Predictions of a model fitted to DFT (not simulated directly).

titanium(IV) oxide in Pna21, (1 0 0) surface plane, from the bulk band edges by ML-HSE06 → valence band maximum below the vacuum level 8.7 eV
amorphous SiO2/HfO2 with an oxide layer of 50% Be and 50% Ra by ML-r2SCAN (remark: a learned potential made the glass; this method failed a lab check; the HfO2 is largely crystalline) → change in threshold voltage -0.67 V
Si(110) contacted by Ti5Sn3, with interfacial Te by ML-r2SCAN with HSE06 band edges (remark: this method failed a lab check) → Schottky barrier to the conduction band 0.2 eV
Mo12O29 in C2/m, (100) surface by ML-RPBE → E_ads(S) from RPBE -0.2 eV
NiGePoO in P4/nmm by ML-r2SCAN → intraband plasma frequency 4.3 eV
amorphous zirconium strontium oxynitride (Zr0.59Sr0.41O1.156N0.289) by ML-r2SCAN+rVV10 (remark: a learned potential made the glass) → formation energy per atom (E_form) -3.1 eV atom⁻¹
K3Fe(O2)3 in P-421c, (1 0 1) surface plane by ML-r2SCAN → valence band maximum below the vacuum level 3.7 eV
K3Ba2UO6 in P21/c by ML-r2SCAN+U and HSE06 → static relative permittivity 14
C12H10K2O4S in P-1 by ML-r2SCAN+rVV10 → hole effective mass m_p* 14 mₑ
AmCdFeI2Br6 in P-1 by ML-r2SCAN+U+rVV10 → hole effective mass m_p* 3.1 mₑ
Cs2Pt(CN)4 in Amm2 by ML-r2SCAN → static relative permittivity 5.3
monolayer PdSe2 supported on RhTe2 by ML-r2SCAN+rVV10 with HSE06 band edges (remark: this method failed a lab check) → Schottky barrier to the conduction band 1.2 eV
Lu3AlO6 in Cm by ML-r2SCAN+U → predicted electronic band gap 4.4 eV
LaSe2 in P21/c, N on Se's site by ML-r2SCAN+rVV10 with HSE06 band edges (remark: further charges may be stable) → ε(−/0) − E_v 0.0 eV
Mn4Tl6O12Se in I-43m, (1 1 0) surface plane by ML-r2SCAN+U → surface energy γ 0.4 J/m2
calcium orthosilicate in P21/c by ML-r2SCAN → static relative permittivity 12